| crystal | symmetry | method | Poisson ratio |
|---|---|---|---|
| rhombohedral Ag₃Zn₄ | No. 166 | ML-r2SCAN | 0.377 |
| hexagonal Ni₂ZrGa | No. 194 | ML-r2SCAN | 0.315 |
| rhombohedral Zn₂Sb₂S₆ | No. 148 | ML-r2SCAN+rVV10 | 0.302 |
| triclinic Ra₃CuH₃Br₅ | No. 2 | ML-r2SCAN+rVV10 | 0.293 |
| monoclinic ZnSiBi₂ | No. 12 | ML-r2SCAN | 0.280 |
| orthorhombic BaInSn | No. 44 | ML-r2SCAN | 0.246 |
| tetragonal SrMg₂PdGe | No. 107 | ML-r2SCAN | 0.296 |
| cubic TeHf₆O₈ | No. 225 | ML-r2SCAN | 0.280 |
| triclinic C₁₁H₁₂F₂O₄ | No. 2 | ML-r2SCAN+rVV10 | 0.311 |
| tetragonal Pt₈Tl₂Se | No. 123 | ML-r2SCAN | 0.384 |
| trigonal YScCCl₂ | No. 156 | ML-r2SCAN | 0.241 |
| CrFeRhRu | F-43m | ML-r2SCAN | 0.296 |
| Sn3PbS6 | P-1 | ML-r2SCAN+rVV10 | 0.288 |
| hexagonal HoPt₄B | No. 191 | ML-r2SCAN | 0.348 |
| monoclinic HfGa₃Fe₃Ni₃Ge₃ | No. 3 | ML-r2SCAN | 0.290 |
| trigonal La₂(SnN₂)₃ | No. 147 | ML-r2SCAN | 0.316 |
| monoclinic Ti₂Mn₃V₃C₄N₄ | No. 10 | ML-r2SCAN | 0.215 |
| SrZr2N3 | P-3m1 | ML-r2SCAN | 0.211 |
| monoclinic La₃Fe₂Ti₄ | No. 12 | ML-r2SCAN | 0.317 |
| hexagonal LaZr₄Cu | No. 187 | ML-r2SCAN | 0.317 |
| rhombohedral CsLaZn₂Cl₈ | No. 148 | ML-r2SCAN+rVV10 | 0.291 |
| trigonal YBiCF₂ | No. 156 | ML-r2SCAN | 0.281 |
| cubic Ce₃CBi | No. 216 | ML-r2SCAN | 0.243 |
| Ba2Ag2Au15 | R-3m | ML-r2SCAN | 0.395 |